Formula & Method & Remark & avg. CN of cations \\
\hline
amorphous Zr₀.₃₉La₀.₃₂Al₀.₂₉O₁.₆₉₅ & ML-r2SCAN+rVV10 & a learned potential made the glass & 6.03 \\
amorphous Al₀.₈₃Y₀.₁₇O₁.₅ & ML-r2SCAN+rVV10 & a learned potential made the glass & 4.87 \\